## Os(0001)/single-layer phosphorene contact
ML-r2SCAN+rVV10 results
unrelaxed work of separation W_sep: 3.7 J/m2

## V(110)/single-layer GaS contact
ML-r2SCAN+rVV10 results
unrelaxed work of separation W_sep: 4.5 J/m2

## Pd(111)/single-layer InSe contact
ML-r2SCAN+rVV10 results
unrelaxed work of separation W_sep: 1.2 J/m2

## Pd(100)/single-layer Bi2Te3 contact
ML-r2SCAN+rVV10 results
unrelaxed work of separation W_sep: 2.4 J/m2